{"compound": "intermetallic Rh₃Ir₂Zn₂Al₄(0001) surface", "space_group": "P-3m1", "method": "ML-RPBE", "RPBE-calculated hydrogen adsorption energy ΔE_H* [eV]": -0.34}
{"compound": "Zn5InGaO8", "space_group": "P2/m", "system": "(100) surface, from the bulk band edges", "method": "ML-DFT (r2SCAN)", "IP [eV]": 6.16}
{"compound": "ordered CdTe₀.₅Se₀.₅", "space_group": "P3m1", "system": "at 300 K", "method": "ML-r2SCAN+rVV10", "κ_L (isotopically pure) [W/m-K]": 3.6}
{"compound": "Ba3Ge2Pd9Se10", "space_group": "C2/m", "method": "ML-r2SCAN+rVV10", "Drude plasma energy ħΩ_p [eV]": 1.74}